| compound | theory | remark | tensile modulus [GPa] |
|---|---|---|---|
| Ta0.57Hf0.43O1.1N0.79 glass | ML-r²SCAN+rVV10 | a learned potential made the glass | 151 |
| C76Cu24 glass (2.661 g/cm3) | ML-r²SCAN+rVV10 | a learned potential made the glass | 317 |
| B57N28Fe15 glass | ML-r²SCAN | a learned potential made the glass; the modulus is about 15% above a fully relaxed glass's | 199 |
| non-crystalline In46Zr40W10B4 | ML-r²SCAN | a learned potential made the glass; the modulus is about 15% above a fully relaxed glass's | 78 |
| amorphous Te88Zr12 oxide | ML-r²SCAN+rVV10 | a learned potential made the glass | 48 |
| SiO2-ZnO-Al2O3-B2O3 glass (molar ratio 67.4:22.1:7.2:3.3) | ML-r²SCAN+rVV10 | a learned potential made the glass | 65 |
| Sb61Te23As16 glass | ML-r²SCAN+rVV10 | a learned potential made the glass | 28 |
| amorphous In80Ga18Sn2 oxide | ML-r²SCAN+rVV10 | a learned potential made the glass | 110 |
| amorphous Fe38P17Cr36Zr9 | ML-r²SCAN | a learned potential made the glass; the modulus is about 15% above a fully relaxed glass's | 129 |
| C79Mg16N5 glass (3.096 g/cm3) | ML-r²SCAN+rVV10 | a learned potential made the glass | 488 |
| S90Sb6Ag4 glass | ML-r²SCAN+rVV10 | a learned potential made the glass | 13 |
| Y2O3-K2O-Ga2O3 glass (molar ratio 56:32:12) | ML-r²SCAN+rVV10 | a learned potential made the glass | 68 |
| non-crystalline Zr61Nb22Si10B7 | ML-r²SCAN | a learned potential made the glass; the modulus is about 15% above a fully relaxed glass's | 95 |
| non-crystalline W82Zr18 | ML-r²SCAN | a learned potential made the glass; the modulus is about 15% above a fully relaxed glass's | 174 |
| amorphous P92Sb8 oxide | ML-r²SCAN+rVV10 | a learned potential made the glass | 55 |
| amorphous Co74Ta15N11 | ML-r²SCAN | a learned potential made the glass; the modulus is about 15% above a fully relaxed glass's | 166 |
| N63Si37 glass (2.551 g/cm3) | ML-r²SCAN+rVV10 | a learned potential made the glass | 198 |
| Ge45Se38Sb17 glass | ML-r²SCAN+rVV10 | a learned potential made the glass | 35 |
| Zr0.57Mg0.29La0.14O1.5N0.1 glass | ML-r²SCAN+rVV10 | a learned potential made the glass | 124 |
| Ta2O5-SiO2-Nb2O5 glass (molar ratio 47.7:46.2:6.2) | ML-r²SCAN+rVV10 | a learned potential made the glass | 79 |
| TiO2-ZnO-Nb2O5 glass (molar ratio 82.9:13.5:3.6) | ML-r²SCAN+rVV10 | a learned potential made the glass | 117 |
| C38Si62 glass (2.618 g/cm3) | ML-r²SCAN+rVV10 | a learned potential made the glass | 205 |
| As68Te26In6 glass | ML-r²SCAN+rVV10 | a learned potential made the glass | 26 |
| Te72Zr28 glass | ML-r²SCAN+rVV10 | a learned potential made the glass | 28 |
| Ta2O5-Y2O3-SiO2 glass (molar ratio 50.5:43.7:5.8) | ML-r²SCAN+rVV10 | a learned potential made the glass | 104 |
| Zr0.58Hf0.35Si0.07O1.04N0.64 glass | ML-r²SCAN+rVV10 | a learned potential made the glass | 152 |
| non-crystalline Fe64Co26B10 | ML-r²SCAN | a learned potential made the glass; the modulus is about 15% above a fully relaxed glass's | 159 |
| amorphous Co79Pt21 | ML-r²SCAN | a learned potential made the glass; the modulus is about 15% above a fully relaxed glass's | 144 |
| amorphous Ge40Sn7Se53 | ML-r²SCAN+rVV10 | a learned potential made the glass | 27 |
| Te41As30Sn29 glass | ML-r²SCAN+rVV10 | a learned potential made the glass | 26 |
| Si48Ga39Te13 glass | ML-r²SCAN+rVV10 | a learned potential made the glass | 81 |
| Si0.69Sr0.16La0.15O0.72N0.69 glass | ML-r²SCAN+rVV10 | a learned potential made the glass | 110 |